Surrogate-model predictions

hexagonal NiSb(0001)/cubic LaMg₂(111); ML-predicted r2SCAN+rVV10; ideal work of separation: 3.1 J/m²
trigonal Ti₂O(011̄1)/hexagonal ZrB₂(112̄0); ML-predicted r2SCAN+rVV10; ideal work of separation: 3.6 J/m²
L12 CuAu₃(110)/hexagonal WC(101̄0); ML-predicted r2SCAN+rVV10; ideal work of separation: 2.9 J/m²
Cmcm ScSi(001) on Fm-3m TbN(100); ML-predicted r2SCAN+rVV10 (remark: this method failed a lab check: work of separation); ideal work of separation: 1.5 J/m²
R-3c Ni3C(11-23) on Cmcm ZrSi2(021); ML-predicted r2SCAN+rVV10; ideal work of separation: 4.1 J/m²
rhombohedral KErS₂(0001)/hexagonal ScAl₃C₃(0001); ML-predicted r2SCAN+rVV10; ideal work of separation: 0.5 J/m²
R-3m MgCN2(01-12) on Pna21 CdP2(110); ML-predicted r2SCAN+rVV10; ideal work of separation: 0.4 J/m²
Mg(0001)–SrMoO₃(110) interface; ML-predicted r2SCAN+rVV10 (remark: this method has passed no lab check, and failed one on pairs that react); ideal work of separation: 1.5 J/m²
orthorhombic Hf₃AlN(001)/C49 ZrSi₂(010); ML-predicted r2SCAN+rVV10; ideal work of separation: 3.6 J/m²
hexagonal Dy(101̄0)/tetragonal Ir₃Si(101); ML-predicted r2SCAN+rVV10; ideal work of separation: 4.4 J/m²
cubic CoSi₂(111)/rhombohedral NaScO₂(0001); ML-predicted r2SCAN+rVV10 (remark: this method failed a lab check: work of separation); ideal work of separation: 0.8 J/m²
Sc(0001) on NiGe(111) (MnP structure); ML-predicted r2SCAN+rVV10 (remark: this method has passed no lab check, and failed one on pairs that react); ideal work of separation: 3.5 J/m²
P4/mbm Nb3B2(100) on F-43m GaN(100); ML-predicted r2SCAN+rVV10 (remark: this method failed a lab check: work of separation); ideal work of separation: 4.8 J/m²
cubic PdCu₃(100)/cubic Nb₃Pt(100); ML-predicted r2SCAN+rVV10; ideal work of separation: 4.3 J/m²
tetragonal CsAgO(110)/monoclinic As₂Te₃(001); ML-predicted r2SCAN+rVV10; ideal work of separation: 0.3 J/m²
cubic LaPt₂(111)/orthorhombic BaGeO₃(001); ML-predicted r2SCAN+rVV10 (remark: this method failed a lab check: work of separation); ideal work of separation: 1.2 J/m²
Im-3m Nb(110) on Pmmn TaNi3(010); ML-predicted r2SCAN+rVV10; ideal work of separation: 5 J/m²
antifluorite Ir₂P(100)/half-Heusler YPtSb(110); ML-predicted r2SCAN+rVV10 (remark: this method failed a lab check: work of separation); ideal work of separation: 3.3 J/m²
tetragonal NbP(001)/orthorhombic SrCO₃(101); ML-predicted r2SCAN+rVV10 (remark: this method failed a lab check: work of separation); ideal work of separation: 0.9 J/m²
tetragonal PrOCl(001)/tetragonal Cu₂CdGeSe₄(001); ML-predicted r2SCAN+rVV10; ideal work of separation: 0.4 J/m²
orthorhombic PtSi(100)/hcp Lu(0001); ML-predicted r2SCAN+rVV10; ideal work of separation: 4.3 J/m²
rhombohedral LiPb(112̄0)/orthorhombic Zr₃AlN(021); ML-predicted r2SCAN+rVV10; ideal work of separation: 1.9 J/m²
cubic NiMnSb(110)/cubic ZrRu(110); ML-predicted r2SCAN+rVV10; ideal work of separation: 3.4 J/m²
orthorhombic KCuO₂(010)/trigonal SrGeTeO₆(112̄0); ML-predicted r2SCAN+rVV10; ideal work of separation: 0.4 J/m²
hexagonal Ti(101̄0)/hexagonal Pd₂Ge(112̄1); ML-predicted r2SCAN+rVV10; ideal work of separation: 4.1 J/m²
bcc Li(110)/tetragonal Fe₂B(001); ML-predicted r2SCAN+rVV10; ideal work of separation: 2.6 J/m²
bcc Cr(110)/monoclinic BaBiO₃(111); ML-predicted r2SCAN+rVV10 (remark: this method failed a lab check: work of separation); ideal work of separation: 3.8 J/m²
tetragonal Hf₂Si(001)/B2 PrMg(111); ML-predicted r2SCAN+rVV10; ideal work of separation: 2.6 J/m²
I-42d CuPN2(100) on Fm-3m KCl(100); ML-predicted r2SCAN+rVV10; ideal work of separation: 0.6 J/m²
orthorhombic LaRh(010)/tetragonal TiAl₃(112); ML-predicted r2SCAN+rVV10; ideal work of separation: 2.1 J/m²
tetragonal TiAl₃(112)/tetragonal InBi(102); ML-predicted r2SCAN+rVV10; ideal work of separation: 1.2 J/m²
rhombohedral Bi₃Se₄(0001)/orthorhombic Au₂O₃(110); ML-predicted r2SCAN+rVV10 (remark: this method failed a lab check: work of separation); ideal work of separation: 1.6 J/m²